The (210) surface of ZrRu (Pm-3m) was studied in ML-DFT (r2SCAN), where its E_vac − EF equals 3.65 eV.

Within ML-r2SCAN+rVV10, tetragonal Pt3Ti2V(100) surface (No. 99) is found to have an E_vac − EF of 4.33 eV.

The (0001) surface of CaGa5 (P6/mmm) was studied in ML-r2SCAN+rVV10, where its E_vac − EF equals 4.11 eV.

Within ML-DFT (r2SCAN), the (111) surface of LiZr8WN4 (Pmm2) is found to have an E_vac − EF of 3.38 eV.